Hg3ZnTe4 [R3c, No. 161] by ML-r2SCAN -> formation energy from the elements -0.3 eV atom⁻¹
BaSrMn2Fe2N4 [P2/c, No. 13] by ML-r2SCAN -> formation energy from the elements -0.6 eV atom⁻¹
SrScIn4 [P6/mmm] by ML-r2SCAN -> formation energy from the elements -0.5 eV atom⁻¹
BaVTe3 [Cmc2_1, No. 36] by ML-r2SCAN+rVV10 -> formation energy from the elements -1.1 eV atom⁻¹